Approximate values from a learned model for known or invented materials.

We ran ML-HSE06+SOC on GaAs/In0.4375Al0.5625As0.9375Sb0.0625 on InP(110) (remark: this method failed a lab check) and found that its conduction band step from GaAs to In$_{0.4375}$Al$_{0.5625}$As$_{0.9375}$Sb$_{0.0625}$ is 0.52 eV.